These calculated values have been blurred a little, so none is exact

Within approximate HSE06 hybrid DFT, an O substitutional on S adjacent to a Ta substitutional on W in tungstenite (WS$_2$) in P6$_3$/mmc is found to have a pairing energy (> 0 is attractive) for neutral pair from neutral constituents of -0.36 eV.

Within approximate HSE06 hybrid DFT, substitutional Al adjacent to substitutional Pt in c-Si is found to have a pairing energy (> 0 is attractive) for Al$_{Si}^{-1}$ + Pt$_{Si}^{+2}$ → (Al$_{Si}$–Pt$_{Si}$)$^{+1}$ of 1.45 eV.

A Si substitutional on Ge adjacent to a Ge vacancy in rutile GeO$_2$ was studied in approximate HSE06 hybrid DFT (remark: Si_Ge–v_Ge can rearrange into a lower defect; v_Ge can rearrange into a lower defect), where its pairing energy (> 0 is attractive) for Si$_{Ge}^{0}$ + V$_{Ge}^{-2}$ → (Si$_{Ge}$–V$_{Ge}$)$^{-2}$ equals 0.32 eV.

Ge on Zr's site next to Y on Zr's site in monoclinic ZrO2 in P21/c was studied in approximate HSE06 hybrid DFT (remark: the host may rearrange around Ge_Zr–Y_Zr(+1)), where its pairing energy (> 0 is attractive) for Ge$_{Zr}^{+1}$ + Y$_{Zr}^{0}$ → (Ge$_{Zr}$–Y$_{Zr}$)$^{+1}$ equals 0.66 eV.

Within approximate HSE06 hybrid DFT, an Al substitutional on Si adjacent to a F substitutional on O in alpha-quartz SiO$_2$ is found to have a pairing energy (> 0 is attractive) for E$_F$ = E$_v$ + E$_g$/2 of 2.21 eV.

Within approximate HSE06 hybrid DFT, a Fe substitutional on Ga adjacent to a N vacancy in wurtzite GaN is found to have a pairing energy (> 0 is attractive) for Fe$_{Ga}^{-1}$ + V$_{N}^{0}$ → (Fe$_{Ga}$–V$_{N}$)$^{-1}$ of 1.74 eV.

A C substitutional on O adjacent to a Sr substitutional on Hf in ordered Hf$_{0.5}$Zr$_{0.5}$O$_2$ in Pc (ordered alloy) was studied in approximate HSE06 hybrid DFT (remark: the host may rearrange around C_O–Sr_Hf(+2); the host may rearrange around C_O(+4)), where its pairing energy (> 0 is attractive) for C$_{O}^{+4}$ + Sr$_{Hf}^{-2}$ → (C$_{O}$–Sr$_{Hf}$)$^{+2}$ equals 1.71 eV.

Within approximate HSE06 hybrid DFT, a Ge substitutional on Al adjacent to a Zn substitutional on Al in wurtzite AlN is found to have a pairing energy (> 0 is attractive) for E$_F$ = E$_v$ + E$_g$/2 of 0.44 eV.

N on O's site next to a vacancy of Ga in InGaZnO4 in P2/m (an ordered alloy) was studied in approximate HSE06 hybrid DFT (remark: the host may rearrange around N_O–v_Ga(+2); the host may rearrange around N_O(+2); the host may rearrange around v_Ga(0); v_Ga can rearrange into a lower defect), where its pairing energy (> 0 is attractive) for N$_{O}^{+2}$ + V$_{Ga}^{0}$ → (N$_{O}$–V$_{Ga}$)$^{+2}$ equals 6.01 eV.

F on O's site next to Zr on La's site in hexagonal La2O3 in P-3m1 was studied in approximate HSE06 hybrid DFT (remark: a level of F_O(0) may be missing; a level of Zr_La(0) may be missing), where its pairing energy (> 0 is attractive) for neutral pair from neutral constituents equals 0.96 eV.

A S vacancy adjacent to a H interstitial in zinc-blende ZnS was studied in approximate HSE06 hybrid DFT, where its pairing energy (> 0 is attractive) for V$_{S}^{0}$ + H$_{i}^{+1}$ → (V$_{S}$–H$_{i}$)$^{+1}$ equals 2.46 eV.

An O substitutional on N adjacent to a H interstitial in beta-Si$_3$N$_4$ was studied in approximate HSE06 hybrid DFT (remark: the host may rearrange around O_N–H_i(0); the host may rearrange around O_N(0)), where its pairing energy (> 0 is attractive) for neutral pair from neutral constituents equals 3.95 eV.

A vacancy of O next to interstitial H in HfO2 in Pca21 was studied in approximate HSE06 hybrid DFT, where its pairing energy (> 0 is attractive) for V$_{O}^{0}$ + H$_{i}^{-1}$ → (V$_{O}$–H$_{i}$)$^{-1}$ equals 0.87 eV.

Within approximate HSE06 hybrid DFT, Sn on In's site next to a vacancy of In in CuAu-I ordered InGaAs2 in P-4m2 (an ordered alloy) (remark: Sn_In–v_In can rearrange into a lower defect; v_In can rearrange into a lower defect) is found to have a pairing energy (> 0 is attractive) for p-type limit, E$_F$ = E$_v$ of 0.66 eV.

A Mg substitutional on Al adjacent to a Mg substitutional on Al in corundum (Al$_2$O$_3$) was studied in approximate HSE06 hybrid DFT, where its pairing energy (> 0 is attractive) for Mg$_{Al}^{-1}$ + Mg$_{Al}^{0}$ → (Mg$_{Al}$–Mg$_{Al}$)$^{-1}$ equals -0.21 eV.

Within approximate HSE06 hybrid DFT, a Se vacancy adjacent to a H interstitial in 2H-WSe$_2$ is found to have a pairing energy (> 0 is attractive) for neutral pair from neutral constituents of 2.26 eV.

Within approximate HSE06 hybrid DFT, a Sr substitutional on La adjacent to a H interstitial in rhombohedral perovskite LaAlO$_3$ is found to have a pairing energy (> 0 is attractive) for Sr$_{La}^{0}$ + H$_{i}^{+1}$ → (Sr$_{La}$–H$_{i}$)$^{+1}$ of 0.07 eV.

N on B's site next to a vacancy of B in h-BN in P63/mmc was studied in approximate HSE06 hybrid DFT (remark: v_B can rearrange into a lower defect), where its pairing energy (> 0 is attractive) for N$_{B}^{0}$ + V$_{B}^{-2}$ → (N$_{B}$–V$_{B}$)$^{-2}$ equals 0.94 eV.

Mg on Ga's site next to N on O's site in β-Ga2O3 in C2/m was studied in approximate HSE06 hybrid DFT, where its pairing energy (> 0 is attractive) for E$_F$ = E$_v$ + E$_g$/2 equals -0.06 eV.

A F substitutional on S adjacent to a Re substitutional on Mo in 2H-MoS$_2$ was studied in approximate HSE06 hybrid DFT (remark: the donor level of Re_Mo is probably too deep), where its pairing energy (> 0 is attractive) for F$_{S}^{0}$ + Re$_{Mo}^{+1}$ → (F$_{S}$–Re$_{Mo}$)$^{+1}$ equals -0.28 eV.

Within approximate HSE06 hybrid DFT, Al on Si's site next to B on Si's site in 3C-SiC in F-43m (remark: Al_Si(0) may not be converged) is found to have a pairing energy (> 0 is attractive) for Al$_{Si}^{0}$ + B$_{Si}^{0}$ → (Al$_{Si}$–B$_{Si}$)$^{0}$ of -0.12 eV.

A Cd substitutional on In adjacent to a P-on-In antisite in zinc-blende InP was studied in approximate HSE06 hybrid DFT, where its pairing energy (> 0 is attractive) for neutral pair from neutral constituents equals 1.27 eV.

A Ti substitutional on Hf adjacent to an O vacancy in Hf1 O4 Si1 in I4$_1$/amd was studied in approximate HSE06 hybrid DFT, where its pairing energy (> 0 is attractive) for Ti$_{Hf}^{0}$ + V$_{O}^{0}$ → (Ti$_{Hf}$–V$_{O}$)$^{0}$ equals 0.47 eV.

Within approximate HSE06 hybrid DFT, an Ag substitutional on Zn adjacent to a Zn vacancy in wurtzite ZnO is found to have a pairing energy (> 0 is attractive) for Ag$_{Zn}^{0}$ + V$_{Zn}^{-2}$ → (Ag$_{Zn}$–V$_{Zn}$)$^{-2}$ of 0.31 eV.